| Formula | Functional | Remark | Effective work function [eV] |
|---|---|---|---|
| Hf3Au/HfO2 | ML-DFT-r2SCAN | a learned potential made the glass; this method failed a lab check | 3.49 |
| crystalline ZrC on amorphous ZrO2 | ML-DFT-r2SCAN | a learned potential made the glass; this method failed a lab check | 4.39 |
| Nb3Mo/ZrO2 | ML-DFT-r2SCAN | a learned potential made the glass; this method failed a lab check | 3.93 |
| Lu3W/HfO2 | ML-DFT-r2SCAN | a learned potential made the glass; this method failed a lab check | 3.30 |
| NiPb/ZrO2, with 2 interfacial O atoms per nm² | ML-DFT-r2SCAN | a learned potential made the glass; this method failed a lab check | 4.44 |
| TlW/SiO2 | ML-DFT-r2SCAN | a learned potential made the glass; this method failed a lab check | 3.84 |
| Ta3Si on amorphous ZrO2 | ML-DFT-r2SCAN | a learned potential made the glass; this method failed a lab check | 3.98 |
| crystalline TaInN2/HfO2, with 4.5 interfacial O atoms per nm² | ML-DFT-r2SCAN | a learned potential made the glass; this method failed a lab check | 4.60 |